{"formula": "interface between ZrMo and a-ZrO₂", "xc": "ML-r2SCAN meta-GGA", "remark": "a learned potential made the glass; this method failed a lab check", "WF_eff [eV]": 3.7}